Calculated results with some random noise added

* m-HfO2, extra, interstitial Li atom beside N in place of one O atom: approximate HSE06 (remark: N_O–Li_i(+6) may not be converged; N_O–Li_i(+5) may not be converged) +6/+5 ionization level above the VBM 0.37 eV